* AgF2 in Cmce: ML-r2SCAN+rVV10 shifted to the HSE06 gap E_onset (direct absorption, α = 1/μm) 2.85 eV
* Cu3Ag in Pmma, orthorhombic: ML-r2SCAN meta-GGA lightness (L*) 85.9